Y2Fe8Co9 (space group #191), cobalt–yttrium anti-site defect pair, charge: 0 / ML-DFT (r2SCAN) / energy to exchange two nearby atoms: 2.14 eV
Ag2V3SeS6 (space group #6), silver–selenium anti-site defect pair, charge: 0 / ML-DFT (r2SCAN) / energy to exchange two nearby atoms: 1.60 eV
GeSn2Te4 (space group #166), germanium–tin anti-site defect pair, charge: 0 / ML-r²SCAN+rVV10 / energy to exchange two nearby atoms: 0.01 eV
CuCd2GaSe4 (space group #121), copper–cadmium anti-site defect pair, charge: 0 / ML-DFT (r2SCAN) / energy to exchange two nearby atoms: 0.17 eV
Al2As (space group #140), arsenic–aluminum anti-site defect pair, charge: 0 / ML-DFT (r2SCAN) / energy to exchange two nearby atoms: 1.98 eV
Pd2MoMg (space group #225), magnesium–palladium anti-site defect pair, charge: 0 / ML-DFT (r2SCAN) / energy to exchange two nearby atoms: 0.74 eV
GdPtGa6 (space group #123), gallium–platinum anti-site defect pair, charge: 0 / ML-DFT (r2SCAN) / energy to exchange two nearby atoms: 1.17 eV
Ba12ScGa3Pd8O36 (space group #123), barium–palladium anti-site defect pair, charge: 0 / ML-DFT (r2SCAN) / energy to exchange two nearby atoms: 4.13 eV